Task: estimate the ML-r²SCAN result for cubic Zr₂NbMo (Fm3̄m).
Answer: position of the lowest plasmon resonance 10.4 eV

Task: estimate the ML-r²SCAN result for tetragonal Mg₂FeZn₄Sn (P4/mmm).
Answer: position of the lowest plasmon resonance 13.2 eV

Q: What does ML-r²SCAN give for hexagonal MnP (P6₃/mmc)?
A: The position of the lowest plasmon resonance is 20.6 eV.

Task: estimate the ML-r2SCAN+rVV10 result for monoclinic Nb₂PtSc₆ (C2/m).
Answer: position of the lowest plasmon resonance 13.1 eV

Task: estimate the ML-r²SCAN result for BaRuGe (P4/nmm).
Answer: position of the lowest plasmon resonance 11.2 eV

Q: What does ML-r²SCAN give for GdTiCr4 (F-43m)?
A: The position of the lowest plasmon resonance is 10.2 eV.

Q: What does ML-r²SCAN give for ThAu2 (P63/mmc)?
A: The position of the lowest plasmon resonance is 12.1 eV.

Task: estimate the ML-r²SCAN result for trigonal Al₆In₃Fe₂Pb (P3̄m1).
Answer: position of the lowest plasmon resonance 14.2 eV

Task: estimate the ML-r²SCAN result for trigonal Ba₂RuZn₆ (P3̄m1).
Answer: position of the lowest plasmon resonance 10.6 eV

Q: What does ML-r²SCAN give for rhombohedral MgCu₃ZnSi (R3m)?
A: The position of the lowest plasmon resonance is 15.1 eV.

Q: What does ML-r²SCAN give for rhombohedral Ca₃Fe₆GaB₂ (R3̄m)?
A: The position of the lowest plasmon resonance is 13.2 eV.

Task: estimate the ML-r²SCAN result for ZnPtSe3 (P21/m).
Answer: position of the lowest plasmon resonance 18.5 eV

Q: What does ML-r²SCAN give for monoclinic WNiB (C2/m)?
A: The position of the lowest plasmon resonance is 23.5 eV.

Q: What does ML-r²SCAN give for orthorhombic Pd₈Ga₂P (Ibam)?
A: The position of the lowest plasmon resonance is 16.0 eV.

Task: estimate the ML-r²SCAN result for hexagonal ordered Ba₀.₅Ca₀.₅Sn₃ (P6̄m2).
Answer: position of the lowest plasmon resonance 12.2 eV

Task: estimate the ML-r2SCAN+rVV10 result for monoclinic LaC (C2/m).
Answer: position of the lowest plasmon resonance 11.3 eV